According to an ML model of a dielectric-dependent hybrid + SOC, Y₀.₅La₀.₅ScO₃/CaSn₀.₅Hf₀.₅O₃ grown on SrTiO₃(001) (remark: this method failed a lab check) has a ΔEc (second layer relative to the first layer) of -0.16 eV.

According to ML-r2SCAN+rVV10, HfO₂(210) (polar orthorhombic hafnia structure) covered by Re(0001) (remark: this method failed a lab check) has an interfacial cleavage energy of 1.58 J m⁻².

At the ML-hybrid DFT (HSE06) level, hexagonal magnesium ultraphosphate (MgP₄O₁₁) [P6₃22] shows an ε∞ of 2.38.

According to ML-r2SCAN with HSE06 band edges, the Ga₂AsSb(110)–CoAl interface (remark: this method failed a lab check) has an electron Schottky barrier of 0.06 eV.

At the ML-r2SCAN+rVV10 level, triclinic C₁₀H₁₈O₄Pb [P-1] (remark: without LO-TO splitting) shows an ω_max(Γ) of 3255 cm^-1.

According to ML-DFT (r2SCAN), monoclinic GeHfO₄ [P2/c] has an E_f of -2.79 eV per atom.

According to ML-HSE06+D3, triclinic Bi₂O(SeO₃)(SeO₄) [P-1] has an E_f of -0.92 eV per atom.

According to ML-DFT (r2SCAN), RhO2 on diamond(001) has an interfacial energy γ of 2.19 J m⁻².

According to ML-r2SCAN+rVV10 with HSE06 band edges, Sb₂S₃(100) (Pnma) on BaTiO₃(11-20) (R3m) has a ΔEv (film relative to the substrate) of 1.64 eV.

At the ML-DFT (r2SCAN) level, the (1 0 0) facet of tetragonal CaGaBO₄ [I4mm] shows an IP of 6.19 eV.

At the ML-r2SCAN+rVV10 level, the (1 0 0) facet of triclinic Cs₂Ge₈PSe₇S₆ [P-1] shows an IP of 5.02 eV.

According to ML-DFT (r2SCAN), orthorhombic Ta₃Ti₇₀Sn₃As₄ [Amm2] has an E_f of -0.15 eV per atom.

According to ML-r2SCAN+D3, a-Ge₆Se₅₀Te₃₁V₁₃ (remark: a learned potential made the glass) has a predicted energy gap excluding band tails of 1.16 eV.

According to ML-DFT (r2SCAN), B3RuO6 [C2/m] has a predicted electronic band gap of 0.73 eV.

According to ML-BEEF-vdW, on RPBE's structures, the (0001) facet of rhombohedral dititanium carbide (Ti₂C) [R-3m] has a BEEF-vdW adsorption energy of CO of -2.93 eV.

At the ML model of a dielectric-dependent hybrid + SOC level, KRuO₃/YIn₀.₅Sc₀.₅O₃ grown on PrScO₃(001) (remark: this method failed a lab check) shows a ΔEc (second layer relative to the first layer) of 3.63 eV.

According to ML-r2SCAN+rVV10, Pd₂Si(10−11) (Fe2P type) covered by Au(001) (remark: this method failed a lab check) has an interfacial cleavage energy of 2.43 J m⁻².

At the ML-DFT (r2SCAN) level, Pt3Fe on amorphous HfO2 with 2 O/nm² between them (remark: a learned potential made the glass) shows a work of separation W_sep without relaxation of 2.16 J m⁻².

According to ML-DFT (r2SCAN), the (1 1 1) facet of cubic Pt₃Al₃Ge₄ [Im-3m] has a work function of 4.43 eV.

According to ML-r2SCAN+rVV10 with HSE06 band edges, ML arsenene on a Bi(0001) electrode (remark: this method failed a lab check) has an electron Schottky barrier of 0.52 eV.

At the ML-DFT (r2SCAN) level, Ag and As on each other's sites in Ag3AsO4 [Pmn21] (charge: 0) shows an energy required to interchange two atoms on nearby lattice sites of 4.62 eV.

According to ML-r2SCAN+rVV10, monoclinic BaNb₂CoSi₂ [Pm] has a modulus of rigidity of 41.8 GPa.

According to ML-DFT (r2SCAN), Ti6Zn6NiPd4Ru [C2/m] has an intraband plasma frequency of 2.29 eV.

At the ML-r2SCAN with HSE06 band edges level, the ZnO(0001)–Mo₃Os interface (remark: this method failed a lab check) shows an electron Schottky barrier of -0.35 eV.

According to ML-DFT (r2SCAN), a neutral V_Te center in trigonal Li₂Ag₄Te₃ [P3m1] (Te-rich chemical potentials) has an E_form of 1.57 eV.

At the ML-r2SCAN+rVV10 with HSE06 band edges level, Pm-3m NbIr3(100) on Fm-3m BaS(100) (remark: this method failed a lab check) shows an electron Schottky barrier of 0.28 eV.

At the ML-r2SCAN+rVV10 level, a stack of two (IO)₂PdO₄ monolayers (remark: this method failed a lab check) shows a reversible work of separation per unit interface area of 0.769 J m⁻².

At the ML-r2SCAN+rVV10 with HSE06 band edges level, PbSe(100) (Fm-3m) on Ge(100) (Fd-3m), coincidence cell 2 shows a ΔEv (film relative to the substrate) of -0.43 eV.

At the ML-r2SCAN+U level, Al3GaCu2O8 [P-4] (remark: without LO-TO splitting) shows an ω_max(Γ) of 783 cm^-1.

According to ML-DFT (r2SCAN), crystalline Re₃Nb on top of HfO₂, with 4.5 interfacial O atoms per nm² (remark: a learned potential made the glass; this method failed a lab check) has an EWF of 4.40 eV.

At the ML-r2SCAN+rVV10 level, a-Mg₀.₄₆Ti₀.₃₇Zr₀.₀₉Si₀.₀₈OxNy (N/(N+O) = 0.15) (remark: a learned potential made the glass) shows a Young's modulus of 130 GPa.

At the ML-RPBE level, the (110) surface of LiZr2Ge2 [P4/mbm] shows a RPBE-calculated adsorption energy E_ads for OH of -1.90 eV.